{"compound": "ZnBeSi2As4", "space_group": "I-4", "method": "ML-r²SCAN", "r2SCAN gap without the coupling [eV]": 1.41}
{"compound": "AgGaSe2", "space_group": "C2/c, #15", "method": "ML-r²SCAN", "r2SCAN gap without the coupling [eV]": 0.94}
{"compound": "KNiCdSiS4", "space_group": "I-4, #82", "method": "ML-r²SCAN", "r2SCAN gap without the coupling [eV]": 0.69}
{"compound": "Ba4GaAl5WO16", "space_group": "I-4m2, #119", "method": "ML-r²SCAN", "r2SCAN gap without the coupling [eV]": 4.28}
{"compound": "Ra3Fe2O5F2", "space_group": "I4/mmm", "method": "ML-r²SCAN", "r2SCAN gap without the coupling [eV]": 2.04}
{"compound": "LiTl2PbBr5", "space_group": "Cmc2_1, #36", "method": "ML-r²SCAN", "r2SCAN gap without the coupling [eV]": 2.93}
{"compound": "S14H7F4NbO", "space_group": "P-1", "method": "ML-r²SCAN", "r2SCAN gap without the coupling [eV]": 1.90}
{"compound": "BeAl2ThN4", "space_group": "I-42m", "method": "ML-r²SCAN", "r2SCAN gap without the coupling [eV]": 2.22}
{"compound": "BaSrCa2As2O", "space_group": "I4mm, #107", "method": "ML-r²SCAN", "r2SCAN gap without the coupling [eV]": 1.15}
{"compound": "Cs10PtBr6N22O20", "space_group": "R-3, #148", "method": "ML-r²SCAN", "r2SCAN gap without the coupling [eV]": 2.35}
{"compound": "Ca2LaNbO6", "space_group": "P21/c", "method": "ML-r²SCAN", "r2SCAN gap without the coupling [eV]": 3.80}
{"compound": "PbGeSe2", "space_group": "Pm", "method": "ML-r²SCAN", "r2SCAN gap without the coupling [eV]": 0.44}
{"compound": "K3ReO5", "space_group": "Cmcm, #63", "method": "ML-r²SCAN", "r2SCAN gap without the coupling [eV]": 3.09}
{"compound": "Ac2HgReO8", "space_group": "C2/m, #12", "method": "ML-r²SCAN", "r2SCAN gap without the coupling [eV]": 1.06}
{"compound": "NaCuGa2S4", "space_group": "I-4, #82", "method": "ML-r²SCAN", "r2SCAN gap without the coupling [eV]": 1.75}
{"compound": "KNa2AgI4", "space_group": "Cmcm", "method": "ML-r²SCAN", "r2SCAN gap without the coupling [eV]": 3.45}